According to ML-DFT-HSE06, a tellurium-on-aluminum antisite in tetragonal potassium aluminum telluride (KAlTe2) [I-42d, no. 122] (remark: further charges may be stable) has an ε(+/0) − Ev of 0.91 eV.
According to ML-DFT-HSE06, a manganese vacancy defect in tetragonal manganese aluminum telluride (MnAl2Te4) [I-4, no. 82] (remark: further charges may be stable) has an ε(+/0) − Ev of 0.11 eV.
According to ML-r²SCAN with HSE06 band edges, the sulfur self-interstitial in orthorhombic S3ScTe3Y3 [Cmc2_1, no. 36] (remark: further charges may be stable) has an ε(+/0) − Ev of 0.07 eV.
At the ML-DFT-HSE06 level, a potassium vacancy defect in tetragonal Ag2AsKO4 [I-42m, no. 121] (remark: further charges may be stable) shows an ε(+/0) − Ev of 0.01 eV.
At the ML-DFT-HSE06 level, the oxygen self-interstitial in monoclinic barium magnesium neptunium oxide (Ba3MgNp2O9) [C2, no. 5] (remark: further charges may be stable) shows an ε(+/0) − Ev of 0.50 eV.
According to ML-r²SCAN with HSE06 band edges, an oxygen vacancy defect in cubic barium gadolinium oxide (BaGd2O4) [Fd-3m, no. 227] (remark: further charges may be stable) has an ε(+/0) − Ev of 3.86 eV.
At the ML-DFT-HSE06 level, aluminum at the magnesium position in rhombohedral MgCO3 (magnesium carbonate) [R-3c, no. 167] (remark: further charges may be stable) shows an ε(+/0) − Ev of 6.21 eV.
At the ML-r²SCAN with HSE06 band edges level, Zn on S's site in MgZn2S3 [Imm2] (remark: further charges may be stable) shows an ε(+/0) − Ev of 2.20 eV.
At the ML-DFT-HSE06 level, Ge on B's site in Ca3(BO3)2 [R-3c] (remark: further charges may be stable) shows an ε(+/0) − Ev of 2.83 eV.
At the ML-DFT-HSE06 level, titanium at the oxygen position in orthorhombic calcium stannate (remark: further charges may be stable) shows an ε(+/0) − Ev of 3.77 eV.
At the ML-r²SCAN with HSE06 band edges level, lanthanum at the mercury position in tetragonal HgMgP4Si2 [I-4, no. 82] (remark: further charges may be stable) shows an ε(+/0) − Ev of 2.02 eV.
At the ML-DD-RSH-CAM level, the magnesium self-interstitial in trigonal magnesium beryllium telluride (Mg3Be4Te7) [P3m1, no. 156] (remark: further charges may be stable) shows an ε(+/0) − Ev of 2.06 eV.
According to ML-DD-RSH-CAM, a hydrogen interstitial in tetragonal BiVO4 (bismuth vanadate) [I4_1/a, no. 88] (remark: further charges may be stable) has an ε(+/0) − Ev of 1.93 eV.
At the ML-DFT-HSE06 level, vanadium at the zinc position in trigonal SeTeZn2 [P3m1, no. 156] (remark: further charges may be stable) shows an ε(+/0) − Ev of 0.55 eV.
At the ML-DD-RSH-CAM level, lanthanum at the strontium position in γ-GeSe4Sr2 (remark: further charges may be stable) shows an ε(+/0) − Ev of 2.88 eV.
According to ML-r²SCAN+rVV10 with HSE06 band edges, a magnesium-on-sulfur antisite in tetragonal magnesium manganese sulfide (MgMnS2) [P-4m2, no. 115] (remark: further charges may be stable) has an ε(+/0) − Ev of 2.56 eV.
At the ML-DFT-HSE06 level, chlorine at the sulfur position in orthorhombic calcium yttrium sulfide (CaY2S4) [Pnma, no. 62] (remark: further charges may be stable) shows an ε(+/0) − Ev of 2.52 eV.
At the ML-DFT-HSE06 level, lanthanum at the cadmium position in hexagonal CdSe (cadmium selenide) [P6_3mc, no. 186] (remark: further charges may be stable) shows an ε(+/0) − Ev of 1.58 eV.
According to ML-DFT-HSE06, manganese at the barium position in rhombohedral BaCN2 (barium cyanamide) [R-3m, no. 166] (remark: further charges may be stable) has an ε(+/0) − Ev of 0.76 eV.
According to ML-DFT-HSE06, an oxygen vacancy defect in trigonal cadmium scandium neptunium oxide (CdScNpO6) [P-31c, no. 163] (remark: further charges may be stable) has an ε(+/0) − Ev of 2.25 eV.
At the ML-DD-RSH-CAM level, an yttrium vacancy defect in monoclinic yttrium aluminum oxide (Y3AlO6) [P2_1/c, no. 14] (remark: further charges may be stable) shows an ε(+/0) − Ev of 1.86 eV.
At the ML-r²SCAN with HSE06 band edges level, the beryllium self-interstitial in tetragonal BeS9Si4 [P4_2/mnm, no. 136] (remark: further charges may be stable) shows an ε(+/0) − Ev of 2.11 eV.
At the ML-r²SCAN+rVV10 with HSE06 band edges level, I on Se's site in Sn3GeSe4 [Pm] (remark: further charges may be stable) shows an ε(+/0) − Ev of 0.98 eV.
According to ML-DFT-HSE06, Zr on Sc's site in Ca3Sc2Si3O12 [Ia-3d] (remark: further charges may be stable) has an ε(+/0) − Ev of 5.42 eV.